Surrogate-model predictions

cubic Mo3Ga (111) with a hexagonal Ru (0001) overlayer
functional: ML-r2SCAN+rVV10
work of separation: 4.81 J/m^2